Estimated by a model fitted to DFT

1. monoclinic zirconia in P2_1/c, complex formed by Y on the Zr site and Ag on the Zr site: surrogate HSE06 binding energy (positive if they attract) (Ag_Zr(-1) + Y_Zr(-1) → Ag_Zr–Y_Zr(-2)) 0.17 eV
2. m-hafnium oxide, complex formed by a vanadium interstitial defect and Al on the Hf site: ML-predicted HSE06 binding energy (positive if they attract) (Al_Hf(-1) + vanadium_i(0) → Al_Hf–vanadium_i(-1)) 0.66 eV
3. monoclinic HfZrO4 (HZO) in Pc, complex formed by a vacant Hf site and Lu on the Hf site, ordered alloy structure: estimated HSE06 binding energy (positive if they attract) (between neutral defects) 0.81 eV
4. 3C-silicon carbide in F-43m, complex formed by a Cl interstitial defect and N on the Si site: ML-estimated HSE06 binding energy (positive if they attract) (Fermi level at the conduction band's bottom) 2.1 eV